Estimates, from a fitted model

Columns: ML-estimated thermal conductivity [W/(m K)]; ML-estimated highest phonon frequency ω_max [cm⁻¹]; ML-estimated incompressibility [GPa]
BeSnAs2 is 11, 548, 70
lanthanum gallium garnet (Ia-3d) is 6.1, 753, 150
YbCd2Bi2 is 2.0, 132, 43
DyI2.7Cl0.3 is 0.73, 197, 16
CeSi4Bi12 is 6.2, 313, 46
Ca2.88Fe0.09Mg0.0075Mn0.0225Al2Si3O12 is 6.8, 991, 170
LiMgPb is 24, 279, 34
ZrSi3Se8 is 2.0, 510, 18
Cr0.99Ga0.01CuS2 is 1.0, 403, 80
CsHg2Cl5 is 0.37, 361, 15
InAgSO2 is 1.6, 698, 63
Na2ZnSnS4 is 1.9, 381, 30
Co2GeO5 is 7.2, 818, 160
zinc monoiodide is 2.6, 237, 20
NaLuSe2 is 2.9, 192, 44
ErCoAs is 2.8, 257, 120